Surrogate-model predictions

According to ML-r²SCAN+rVV10, a cubic YMg(100)/tetragonal Cu₂CdSiTe₄(001) stack (remark: this method failed a lab check: work of separation) has an ideal work of separation (W_sep) of 2.4 J/m².

At the ML-r²SCAN+rVV10 level, R-3m Y2C(0001) on Pm-3m Sc3InN(100) shows an ideal work of separation (W_sep) of 2.04 J/m².

At the ML-r²SCAN+rVV10 level, an orthorhombic KO(110)/cubic AlAs(110) stack shows an ideal work of separation (W_sep) of 0.86 J/m².

At the ML-r²SCAN+rVV10 level, an orthorhombic Zr₂Se(010)/trigonal Li₂CeP₂(0001) stack (remark: this method failed a lab check: work of separation) shows an ideal work of separation (W_sep) of 1.55 J/m².